formula  space group  case  method  remark  result
LaPdIrZn2  P4/nmm  (100) surface  ML-DFT (r2SCAN)  -  surface energy 1.28 J/m2
amorphous Se0.53Ge0.25S0.17Si0.05  -  -  ML-r²SCAN+D3  a learned potential made the glass  formation energy -0.22 eV/atom
PbRhF6  R-3, no. 148  -  ML-DFT (r2SCAN)  without LO-TO splitting  top optical phonon 537 cm-1
amorphous Mn55B45  -  -  ML-DFT (r2SCAN)  a learned potential made the glass  formation energy -0.07 eV/atom
orthorhombic BaSiO3(001)/MgSe(110) [F-43m] heterojunction  -  -  ML-r²SCAN+rVV10 with HSE06 band edges  -  valence offset (film less substrate) -1.70 eV
bcc Na(100) on orthorhombic TiSi(001), lattice match 4  -  -  ML-r²SCAN+rVV10  this method failed a lab check  work of separation 1.04 J/m²
AcAgP2As6 bilayer  -  -  ML-r²SCAN+rVV10  this method failed a lab check  work of separation 0.336 J/m²
C6H10N2O4  Ibam, no. 72  -  ML-DFT (r2SCAN)  -  mean electron mass 4.2 m_e